Machine-learning estimates, not calculations

Within surrogate HSE06, Y replacing an Al atom beside W at an Al site in wurtzite AlN is found to have a binding energy (positive if they attract) (W_Al(0) + Y_Al(0) → W_Al–Y_Al(0)) of 0.27 eV.
Within estimated HSE06, a complex of In on the Zn site and a C_i interstitial in wurtzite ZnO (P63mc) is found to have a binding energy of the +3 complex of -1.21 eV.
Within surrogate HSE06, one K atom in an interstitial position and B occupying one Si site side by side in diamond cubic Si (Fd-3m) is found to have a binding energy evaluated at the conduction band's bottom of 0.35 eV.
A complex of oxygen at a nitrogen site and substitutional yttrium on the gallium sublattice in wurtzite GaN (P63mc) was studied in ML-HSE06, where its binding energy for all-neutral constituents equals 0.45 eV.
A nearest-neighbor pair of a Sr_Ca substitution and B replacing a Ca atom in fluorite CaF2 was studied in ML-estimated HSE06, where its binding energy (positive if they attract) (B_Ca(-1) + Sr_Ca(0) → B_Ca–Sr_Ca(-1)) equals 0.35 eV.
Within surrogate HSE06, Ge on the Si site next to an Y_Si substitution in alpha-quartz SiO2 (P3221) is found to have a binding energy (positive if they attract) (between neutral defects) of 0.16 eV.
Hf on Si's site next to interstitial Li in 4H-SiC was studied in surrogate HSE06, where its binding energy for Hf_Si(0) + Li_i(-1) → Hf_Si–Li_i(-1) equals 0.7 eV.
Within ML-predicted HSE06, the 1NN complex of the Te_O substitutional defect with the As_Al substitutional defect in alpha-Al2O3 (R-3c) is found to have a neutral-state association energy of 1.05 eV.